Within ML-r2SCAN, glassy Al<sub>28.2</sub>B<sub>15.2</sub>O<sub>39.6</sub>N<sub>17</sub> (remark: a learned potential made the glass) is found to have a static relative permittivity of 7.6.